Estimates from a network trained on simulations.

Calculations on SnCu₆Ge₂P₃S₁₂F₃ in P2₁2₁2₁ with ML-r²SCAN+rVV10 yield a valence-band hole effective mass of 2.79 m_e. With ML-r²SCAN+rVV10, we obtain for Cu₃Y₂Ge₆CS₁₀ in P1 a valence-band hole effective mass of 1.71 m_e. With ML-r2SCAN meta-GGA, we obtain for SnZnLiBrF₇ in P2₁/c a valence-band hole effective mass of 12.9 m_e. With ML-r²SCAN+rVV10, we obtain for SnAlInZnN₄ in P2₁ a valence-band hole effective mass of 1.32 m_e. Calculations on H₁₇C₁₆Br₃O₇ in P2₁3 with ML-r²SCAN+rVV10 yield a valence-band hole effective mass of 18.4 m_e. Calculations on CdPbCs₂Br₃Cl₃ in R3 with ML-r²SCAN+rVV10 yield a valence-band hole effective mass of 0.74 m_e. With ML-r²SCAN+U, we obtain for WCoCd₂O₆ in P2₁/c a valence-band hole effective mass of 4.9 m_e. With ML-r²SCAN+rVV10, we obtain for TaAsCl₁₀ in P1̄ a valence-band hole effective mass of 6.6 m_e. With ML-r²SCAN+rVV10, we obtain for UAg₂Sr₂Se₅ in C2/m a valence-band hole effective mass of 1.41 m_e. Calculations on CdSiS₃ in P2₁/c with ML-r²SCAN+rVV10 yield a valence-band hole effective mass of 1.98 m_e. Calculations on UCsSbO₆ in Imma with ML-r2SCAN meta-GGA yield a valence-band hole effective mass of 2.30 m_e. With ML-r²SCAN+rVV10, we obtain for TbRbCs₂Cl₆ in P2₁2₁2₁ a valence-band hole effective mass of 10.9 m_e. With ML-r²SCAN+rVV10, we obtain for PbSn(PO4)2 in P21/c a valence-band hole effective mass of 4.4 m_e. With ML-r²SCAN+rVV10, we obtain for KNaTcBr6 in P-31c a valence-band hole effective mass of 9.1 m_e. Calculations on CaCsPO₄ in P2₁/m with ML-r2SCAN meta-GGA yield a valence-band hole effective mass of 8.5 m_e. Calculations on Bi₄Tl₃Y₂K₃Se₁₂ in P2₁/m with ML-r²SCAN+rVV10 yield a valence-band hole effective mass of 0.59 m_e. With ML-r²SCAN+rVV10, we obtain for HgKNaCl₄ in Imma a valence-band hole effective mass of 2.55 m_e. With ML-r2SCAN meta-GGA, we obtain for VBa₂Sb₂AsO₁₂ in P1̄ a valence-band hole effective mass of 4.8 m_e. With ML-r2SCAN meta-GGA, we obtain for Ca2AlO3F in P4/nmm a valence-band hole effective mass of 1.21 m_e. Calculations on VSnBaF₆ in P4/mcc with ML-r²SCAN+U yield a valence-band hole effective mass of 32.4 m_e. Calculations on Pd₃K₆Se₆S in Amm2 with ML-r2SCAN meta-GGA yield a valence-band hole effective mass of 3.9 m_e. With ML-r2SCAN meta-GGA, we obtain for BiZn₂NbTe₂O₁₁ in P1 a valence-band hole effective mass of 3.4 m_e. With ML-r²SCAN+rVV10, we obtain for BiCaTe₂F in P4/nmm a valence-band hole effective mass of 0.200 m_e. Calculations on Co₂Lu₂O₇ in Fd3̄m with ML-r2SCAN meta-GGA yield a valence-band hole effective mass of 3.16 m_e. Calculations on CsLi2Cl3 in Immm with ML-r²SCAN+rVV10 yield a valence-band hole effective mass of 1.96 m_e. With ML-r²SCAN+rVV10, we obtain for C₂₆H₂₀B₂Br₂N₄Se₄ in P1̄ a valence-band hole effective mass of 5.3 m_e. Calculations on Na₂AgBF₆ in P1 with ML-r2SCAN meta-GGA yield a valence-band hole effective mass of 14.2 m_e. With ML-r²SCAN+rVV10, we obtain for C₁₆H₂₈Zn₃N₂O₂₄ in P1̄ a valence-band hole effective mass of 14.6 m_e. Calculations on YMgAlGeO6 in P21/c with ML-r2SCAN meta-GGA yield a valence-band hole effective mass of 5.0 m_e. Calculations on PdCs₂ClF₃ in Amm2 with ML-r2SCAN meta-GGA yield a valence-band hole effective mass of 7.4 m_e. With ML-r2SCAN meta-GGA, we obtain for Al₄SrO₇ in C2/c a valence-band hole effective mass of 2.23 m_e. With ML-r²SCAN+rVV10, we obtain for Ge2H8CuGaN2O4 in P21/c a valence-band hole effective mass of 7.4 m_e.